Machine-learning estimates for possibly hypothetical materials.

Task: estimate the ML-r²SCAN result for WB glass (atomic ratio W:B = 54:46) (remark: a learned potential made the glass).
Answer: density 15.13 g cm⁻³

Task: estimate the ML-r2SCAN+rVV10 result for Lu–La–Zr–O glass (18.5 at.% Lu, 12.7 at.% La, 7.3 at.% Zr and 61.5 at.% O) (remark: a learned potential made the glass).
Answer: density 7.42 g cm⁻³

Q: What does ML-r2SCAN+rVV10 give for amorphous Si81Zr12B7 oxynitride with 15% N (remark: a learned potential made the glass)?
A: The density is 2.64 g cm⁻³.

Q: What does ML-r2SCAN+rVV10 give for Ca–Ta–Nb–O glass (19.6 at.% Ca, 11.5 at.% Ta, 5.9 at.% Nb and 63 at.% O) (remark: a learned potential made the glass)?
A: The density is 5.20 g cm⁻³.